According to ML-r2SCAN+rVV10, Na3CaS4 [I-42m] has a ρ_calc of 2.21 g/cm3.
According to ML-r2SCAN shifted to the HSE06 gap, Cs2Ti(BrO3)6 [R-3] has an index of refraction n for 589 nm light of 1.90.
At the ML-r2SCAN meta-GGA level, HfScTl2F9 [P-1] shows a vibrational free energy F_vib at T = 298 K of -14 meV/atom.
According to ML-r2SCAN meta-GGA, CaGe2O5 [Cmce] has a vibrational free energy F_vib at T = 600 K of -27 meV/atom.